Output of a DFT surrogate (not calculations).

With ML-r2SCAN meta-GGA, we obtain for RbTl$_2$BiF$_6$ [P2$_1$/c] (remark: without LO-TO splitting) a highest phonon wavenumber at q = 0 (without LO–TO splitting) of 411 cm-1.